Compound & Theory & Remark & Formation energy [eV/atom] \\
\hline
a-Si–Sb–Se (10 at.% Si, 77 at.% Sb and 13 at.% Se) & ML-r2SCAN+rVV10 & a learned potential made the glass & 0.07 \\
a-B0.42Al0.38Ba0.2Ox & ML-r2SCAN+rVV10 & a learned potential made the glass & -3.00 \\
amorphous As14Ge4Se48Ga34 & ML-r2SCAN+rVV10 & a learned potential made the glass & -0.43 \\
a-In0.45Zn0.2Sn0.2Lu0.15Ox & ML-r2SCAN+rVV10 & a learned potential made the glass & -2.03 \\
a-Cu–Ta–N (25 at.% Cu, 11 at.% Ta and 64 at.% N) & ML-r²SCAN & a learned potential made the glass & -0.01 \\
a-Ga0.54Zn0.23Ge0.23Ox & ML-r2SCAN+rVV10 & a learned potential made the glass & -1.85 \\
amorphous Ge65Si17Sb18 oxide & ML-r2SCAN+rVV10 & a learned potential made the glass & -1.87 \\
amorphous La54Mo29Al17 oxide & ML-r2SCAN+rVV10 & a learned potential made the glass & -3.23 \\
amorphous Hf45Zr35Si20 oxynitride with 5% N & ML-r2SCAN+rVV10 & a learned potential made the glass & -3.42 \\
a-Co–Zr–Ni (88 at.% Co, 6 at.% Zr and 6 at.% Ni) & ML-r²SCAN & a learned potential made the glass & 0.05 \\
amorphous Zr46Mg38Si16 oxide & ML-r2SCAN+rVV10 & a learned potential made the glass & -3.32 \\
amorphous Hf66Nb18Zr16 oxide & ML-r2SCAN+rVV10 & a learned potential made the glass & -3.55 \\
a-B–P–H (50 at.% B, 24 at.% P and 26 at.% H, density 1.946 g/cm³) & ML-r2SCAN+rVV10 & a learned potential made the glass & 0.03 \\
a-Sn–Sb–Te (12 at.% Sn, 16 at.% Sb and 72 at.% Te) & ML-r2SCAN+rVV10 & a learned potential made the glass & 0.01 \\
a-Si-Hf-Y-Al-O-N (cation ratio Si:Hf:Y:Al = 58:17:16:9, N/(N+O) = 0.4) & ML-r2SCAN+rVV10 & a learned potential made the glass & -2.44 \\
a-Si-Ga-O-N (cation ratio Si:Ga = 84:16, N/(N+O) = 0.19) & ML-r2SCAN+rVV10 & a learned potential made the glass & -2.41 \\
a-Ga–Zr–Si (59 at.% Ga, 9 at.% Zr and 32 at.% Si, density 2.117 g/cm³) & ML-r2SCAN+rVV10 & a learned potential made the glass & 0.11 \\
a-B-Al-O-N (cation ratio B:Al = 70:30, N/(N+O) = 0.29) & ML-r2SCAN+rVV10 & a learned potential made the glass & -2.17 \\
a-Si0.54Y0.29Al0.17Ox & ML-r2SCAN+rVV10 & a learned potential made the glass & -3.28 \\
a-Ge–As–Se (15 at.% Ge, 8 at.% As and 77 at.% Se) & ML-r2SCAN+rVV10 & a learned potential made the glass & -0.07 \\
a-Al0.67Sn0.33Ox & ML-r2SCAN+rVV10 & a learned potential made the glass & -2.64 \\
amorphous As59Se41 & ML-r2SCAN+rVV10 & a learned potential made the glass & 0.02 \\
a-AlWInOx (Al:W:In = 83:10:7) & ML-r2SCAN+rVV10 & a learned potential made the glass & -2.97 \\
amorphous Si77Y23 oxynitride with 74% N & ML-r2SCAN+rVV10 & a learned potential made the glass & -1.74 \\
a-Ge–P–Te–Se (41 at.% Ge, 11 at.% P, 31 at.% Te and 17 at.% Se) & ML-r2SCAN+rVV10 & a learned potential made the glass & 0.03 \\
a-Al-Si-Zn-O-N (cation ratio Al:Si:Zn = 40:30:30, N/(N+O) = 0.42) & ML-r2SCAN+rVV10 & a learned potential made the glass & -1.96 \\
a-Ge–Te–Se (30 at.% Ge, 56 at.% Te and 14 at.% Se) & ML-r2SCAN+rVV10 & a learned potential made the glass & 0.01 \\
a-Si0.68K0.24Sn0.08Ox & ML-r2SCAN+rVV10 & a learned potential made the glass & -2.76 \\
a-Fe–Co–Hf–B (42 at.% Fe, 19 at.% Co, 9 at.% Hf and 30 at.% B) & ML-r²SCAN & a learned potential made the glass & -0.10 \\
amorphous Ta64Sb15Ti12Hf9 oxide & ML-r2SCAN+rVV10 & a learned potential made the glass & -2.92 \\
amorphous indium zinc tin oxide (In0.47Zn0.33Sn0.2O1.435) & ML-r2SCAN+rVV10 & a learned potential made the glass & -1.71 \\
a-Ge–Sb–Te (19 at.% Ge, 53 at.% Sb and 28 at.% Te) & ML-r2SCAN+rVV10 & a learned potential made the glass & 0.10 \\